{"formula": "film of hexagonal CdS (10-10) on K3AuO (110)", "xc": "ML-r2SCAN+rVV10 with HSE06 band edges", "valence band offset of the film with respect to the substrate [eV]": -1.74}
{"formula": "film of AgGaS2 (101) on Mg2PN3 (100)", "xc": "ML-r2SCAN+rVV10 with HSE06 band edges", "valence band offset of the film with respect to the substrate [eV]": 0.08}
{"formula": "film of InGaO3 (0001) on NdSF (001)", "xc": "ML-r2SCAN+rVV10 with HSE06 band edges", "remark": "4f levels left out", "valence band offset of the film with respect to the substrate [eV]": -1.67}
{"formula": "C2/c ZnSiO3(100) on I-4 Cu2ZnSnS4(001), fit 2", "xc": "ML-r2SCAN+rVV10 with HSE06 band edges", "valence band offset of the film with respect to the substrate [eV]": -2.56}